A fitted model's guesses for real and hypothetical materials

ML-r2SCAN meta-GGA predicts that the (101) face of Cd₃O(SO₄)₂ (#11) has an ionization potential of 7.47 eV. ML-r2SCAN+rVV10 gives Sb(0001)/LaInO₃(001) (orthorhombic perovskite type) (remark: this method failed a lab check) a work of separation of 0.50 J/m². ML-r2SCAN meta-GGA predicts that As as a dilute alloying solute in Co (cobalt) (#229) has a heat of solution from its element of 0.01 eV. ML-r2SCAN meta-GGA predicts that Sc₇AgSbP₅S₅ (#146) has a bulk modulus of 81 GPa. ML-r2SCAN+rVV10 predicts that BMnO₅ (#15) has a predicted band gap of 0.89 eV. ML-r2SCAN meta-GGA gives the AlN(0001)/LaSi interface an interface energy of 1.67 J/m². ML-r2SCAN meta-GGA predicts that Hf₄AuNbO₂ (#187) has a formation energy of -1.44 eV per atom. ML-r2SCAN meta-GGA predicts that a dilute Ru solute in Au (Fm-3m) has a heat of solution from its element of 1.41 eV. ML-r2SCAN with HSE06 band edges predicts that a substitutional zirconium impurity at the scandium site in ScYTeS₆ (#163) (defect formation energy minimized over growth conditions) (remark: further charges may be stable) has a formation energy with Fermi level in mid gap of 0.09 eV. ML-r2SCAN+rVV10 predicts that YPtSb(110) [F4̄3m] covered by BAs(110) [F4̄3m] (remark: this method failed a lab check) has a work of separation of 1.49 J/m². ML-r2SCAN meta-GGA gives Cd3TiN3 (P63/mmc) a formation energy of -0.31 eV per atom. ML-r2SCAN meta-GGA predicts that CdPtO₃ (#99) (remark: without LO-TO splitting) has a highest zone-center phonon frequency of 676 cm⁻¹.